amorphous yttrium aluminum silicon oxynitride (Y0.4Al0.35Si0.25O0.899N0.484) by ML-r2SCAN+rVV10 (remark: a learned potential made the glass) => E_form -2.72 eV per atom